Surrogate-model predictions

polar orthorhombic hafnium oxide, O-vacancy-assisted migration of O-site P, q=+1 / ML-DFT-r2SCAN / migration barrier: 1.65 eV